Rough figures, taken from calculations and perturbed at random

Calculations on the Si-N pair (SiHf–NO) in ferroelectric orthorhombic hafnium oxide with approximate DFT-HSE06 (remark: N_O–Si_Hf(+5) has rearranged away from the named sites; N_O–Si_Hf(+5) may not be converged; N_O–Si_Hf(+4) has rearranged away from the named sites) yield an ε(5+/4+) − Ev of 0.79 eV.